# Machine-learning estimates for possibly hypothetical materials (not first-principles results)

Task: estimate the ML-HSE result for the (100) surface of Fe2Se3 (Pnma) (from the bulk band edges).
Answer: valence band maximum below the vacuum level 5.87 eV

Task: estimate the ML-r²SCAN+U result for the (0001) face of FrMo(SO4)2 (P-3, no. 147) (from the bulk band edges).
Answer: valence band maximum below the vacuum level 4.58 eV